ML-r2SCAN+rVV10 gives ordered CuBr1.5Cl0.5 (C2/m, No. 12) a hole effective mass of 2.5 mₑ.